triclinic MgFeTa2O7 (P-1), for T = 300 K by ML-r²SCAN+U -> ω at 90% κph accumulation 196 cm-1
monoclinic Li2PdAs2O7 (Cc), for T = 300 K by ML-r2SCAN -> ω at 90% κph accumulation 142 cm-1
rhombohedral Cu3VTeS3 (R3m), for T = 300 K by ML-r2SCAN -> ω at 90% κph accumulation 67.3 cm-1
triclinic C13H12N2O (P-1), for T = 300 K by ML-r²SCAN+rVV10 -> ω at 90% κph accumulation 145 cm-1
tetragonal Hf2Pd2AlSb (I-42d), for T = 300 K by ML-r2SCAN -> ω at 90% κph accumulation 105 cm-1
Bi4Mo2O11 (P-1), at 300 K by ML-r2SCAN -> ω at 90% κph accumulation 266 cm-1
tetragonal BeZnSn2As4 (I-42m), for T = 300 K by ML-r2SCAN -> ω at 90% κph accumulation 97 cm-1
triclinic CrO(SO4) (P-1), for T = 300 K by ML-r2SCAN -> ω at 90% κph accumulation 320 cm-1
Mn6CrFe2O15 (R3m), at 300 K by ML-r2SCAN -> ω at 90% κph accumulation 186 cm-1
CaSO4 (P-6m2), at 300 K by ML-r2SCAN -> ω at 90% κph accumulation 214 cm-1
rhombohedral Cs2MnU3O11 (R-3c), for T = 300 K by ML-r²SCAN+U -> ω at 90% κph accumulation 353 cm-1
orthorhombic RhF4 (Fdd2), for T = 300 K by ML-r2SCAN -> ω at 90% κph accumulation 106 cm-1
triclinic OsTe2Cl12 (P-1), for T = 300 K by ML-r²SCAN+rVV10 -> ω at 90% κph accumulation 83 cm-1
rhombohedral Zn5Te4O (R3m), for T = 300 K by ML-r²SCAN+rVV10 -> ω at 90% κph accumulation 77 cm-1
C4H17N2O12P3Zn2 (Pc), at 300 K by ML-r2SCAN -> ω at 90% κph accumulation 117 cm-1
Sb2SeTe2 (P21/c), at 300 K by ML-r²SCAN+rVV10 -> ω at 90% κph accumulation 66.9 cm-1